At the ML-r²SCAN+rVV10 level, a-In34Ge13Si24Se29 (remark: a learned potential made the glass) shows an E of 49.4 GPa.
According to an ML model of a dielectric-dependent hybrid + spin-orbit coupling, KTaO3/NaNbO3, pseudomorphic on KNbO3(001) (remark: this method failed a lab check) has a valence band offset of KTaO3 with respect to NaNbO3 of -0.21 eV.
According to ML-DFT-r2SCAN, Al2O3 with a NiSb overlayer (remark: a learned potential made the glass; this method failed a lab check) has an effective work function (EWF) of 4.77 eV.
According to ML-r²SCAN+rVV10, Ag3Sn(001) (Pmmn) grown on La2SiO5(010) (P21/c), coincidence cell 4 (remark: this method failed a lab check) has a work of interfacial separation of 0.67 J m⁻².
According to ML-r²SCAN with HSE06 band edges, a substitutional Er impurity at the Ge site in GeMo2O8 (space group P213) (remark: further charges may be stable; 4f levels left out) has a transition level ε(0/−1) measured from the VBM of 1.45 eV.
At the ML-HSE06 + spin-orbit coupling level, Al0.3125Ga0.6875As/In0.125Al0.625Ga0.25As on GaAs(001) (remark: this method failed a lab check) shows a valence band offset of Al0.3125Ga0.6875As with respect to In0.125Al0.625Ga0.25As of 0.12 eV.
According to an ML model of a dielectric-dependent hybrid + spin-orbit coupling, PbZr0.75Sn0.25O3/AgSbO3 on CaZrO3(001) (remark: this method failed a lab check) has a conduction band offset of AgSbO3 with respect to PbZr0.75Sn0.25O3 of -2.30 eV.
According to ML-HSE06 + spin-orbit coupling, InAs0.5P0.5/In0.8125Al0.1875P on GaAs(001) (remark: this method failed a lab check) has a conduction band offset of In0.8125Al0.1875P with respect to InAs0.5P0.5 of 0.51 eV.
At the ML-DFT-r2SCAN level, CrSi on AlAs(001) shows an interface energy E_int of 1.94 J m⁻².
At the ML-r²SCAN+rVV10 level, Fe(100) (Im-3m) grown on Sr2Ta2O7(010) (Cmcm) (remark: this method failed a lab check) shows a work of interfacial separation of 1.13 J m⁻².
According to ML-r²SCAN+rVV10, As3GeRb5 (space group Pnma) has a mh of 3.03 m_0.
At the ML-DFT-r2SCAN level, Ca and Sr on each other's sites in Ca6Sr23 (space group Fm-3m) (charge: 0) shows a site-exchange energy for two neighboring atoms of -0.14 eV.
According to ML-DFT-r2SCAN, La2Zn2Zr3 (space group R3m) has an estimated VBM–CBM gap of 0.00 eV.
According to ML-r²SCAN+rVV10, Mo2N(001) (I41/amd) grown on CuAlO2(01-12) (R-3m) (remark: this method failed a lab check) has a work of interfacial separation of 1.82 J m⁻².
According to ML-r²SCAN+rVV10, Pca21 PtGeSe(100) on Cmcm BaZnOS(010) (remark: this method failed a lab check) has a work of interfacial separation of 0.71 J m⁻².
At the ML-r²SCAN+U level, Mg6Al15FeCu11O41 (space group C2/c) shows an electron effective mass m* of 11.8 m_0.
According to ML-DFT-r2SCAN, Ag3Al2La7RhSn9 (space group Cmc21) has a shear elastic modulus of 35.4 GPa.
According to ML-DFT-r2SCAN, SmNbSi (space group I4/mmm) has an incompressibility of 97 GPa.
According to ML-DFT-r2SCAN, AuLa3S6 (space group P-1) (T = 300 K) has a lattice thermal conductivity κl in the absence of isotopic disorder of 2.83 W/m-K.
At the ML-DFT-r2SCAN level, Au10LaS8Y (space group P63/m) shows an electronic contribution to the dielectric constant of 8.5.
According to an ML model of the study of adsorption in HSE06+D4 (starting from r²SCAN's structures), a (011)-oriented FeLa2 surface (space group Pnma) has a ΔE_S* (HSE06+D4) of -3.63 eV.
According to ML-DFT-r2SCAN, a (110)-oriented HfNi4Ti surface (space group F-43m) has a work function φ of 4.26 eV.
At the ML-DFT-HSE06 level, Br2CaClNa (space group P1) shows an estimated VBM–CBM gap of 6.00 eV.
At the ML-DFT-r2SCAN level, BaMn3S4 (space group P21/m) shows a static dielectric constant κ of 13.1.